Calculated results with some random noise added

monoclinic HfO2 [P21/c], Nb–vacancy complex (Nb(Hf)–Vac(Hf)) | approximate HSE06 (remark: the host may rearrange around Nb_Hf–v_Hf(+1); Nb_Hf–v_Hf can rearrange into a lower defect) | transition level above valence band (+1/-3): 1.54 eV